Estimates, from a fitted model

Each compound, then its ML-estimated thermal conductivity λ [W/(m K)]
HoTlPbSe3, 0.64
Al0.45Ga0.55N, 41
ZrCoAl, 11
La4Nd3Bi3Se6O9, 1.5
YPdO, 20
KSbTe2, 0.80
Mg0.91Zn0.09O, 11
Mg4SnS6, 1.8